# Properties predicted by machine learning for known or invented materials (not first-principles results)

Task: estimate the ML-r2SCAN+rVV10 result for TlNaPt(TiN)$_{4}$·3H$_{2}$O (Cc).
Answer: mean electron mass 1.25 electron masses

Q: What does ML-r2SCAN+rVV10 give for Si$_{95}$N$_{5}$ glass (2.433 g/cc) (remark: a learned potential made the glass)?
A: The Young's modulus is 124 GPa.